Output of a DFT surrogate for possibly hypothetical materials (not simulated directly)

Q: What does ML-DFT (r2SCAN) give for the (001) face of orthorhombic Dy2MnSi (Pmma)?
A: The surface energy is 0.92 J/m².

Q: What does ML-r2SCAN+rVV10 give for non-crystalline 44.6In2O3-46.2SiO2-9.2Ga2O3 (mol%) (remark: a learned potential made the glass)?
A: The formation energy per atom is -2.19 eV/atom.

Task: estimate the ML-r2SCAN+U result for CaZnNiF6 (P-31c).
Answer: hole effective mass 25.1 mₑ

Q: What does ML-r2SCAN+rVV10 with HSE06 band edges give for Pm-3m NiAl(110) on Cmc21 Si2N2O(110) (remark: this method failed a lab check)?
A: The Schottky barrier height for electrons is 3.92 eV.

Task: estimate the ML-DFT (r2SCAN) result for monoclinic RbSeO2F (C2/m).
Answer: formation energy per atom -1.63 eV/atom

Task: estimate the ML-r2SCAN+rVV10 result for tetragonal Na16Hg3Te8 (I4/mmm).
Answer: CBM effective mass 0.48 mₑ

Task: estimate the ML-hybrid DFT (HSE06) result for the (021) surface of As2TeSeS (Cc) (from the bulk band edges).
Answer: IP 5.44 eV

Q: What does ML-DFT (r2SCAN) give for a neutral sulfur monovacancy (V_S) in monoclinic Na2CrTi2S6 (C2/m) (sulfur-rich environment)?
A: The formation energy E_f is 2.97 eV.

Q: What does ML-r2SCAN+rVV10 give for the (100) surface of SrGeS3 (C2/m) (from the bulk band edges)?
A: The IP is 6.33 eV.

Task: estimate the ML-r2SCAN, quasi-harmonic to first order result for Mg6ZnCrSnN8 (P-1).
Answer: mean linear thermal expansion coefficient at room temperature from r2SCAN 8.6 10⁻⁶/K

Task: estimate the ML-r2SCAN+rVV10 result for triclinic C26H8Ca2N4O4 (P-1).
Answer: K0 26.6 GPa

Q: What does ML-r2SCAN+rVV10 give for monolayer InSe on Pb(110)?
A: The unrelaxed work of separation W_sep is 0.35 J/m².